Estimates, from a fitted model

ML-estimated average volume per atom [Å³]:
Sc-Al compound Sc₃Al₂ is 20.9
Hf0.9Yb0.1 (P63/mmc) is 23.2
Ho₂NSi₂ is 17.68
lithium copper chloride (Li₆CuCl₈) is 17.81
CsGeBiTe₄ is 38.2
GdC₂H₆B₆Br₆ is 17.35
TlSi3H2S6O is 21.4
TaPSe is 17.91
Ba₃As₅In₃ is 30.2
NaSb₀.₄₉MoRu₀.₅₁O₅ is 13.68
Ca3S2Cl2 is 24.8
Ni₃Cu₂₄C₆S₁₂O₄ is 13.87
Ge₂Pd₇ is 14.53
ZrPd7Sr is 16.77
AuH₂C₂NBrF₃ is 14.68
Sr₂BeSeO₅ is 14.03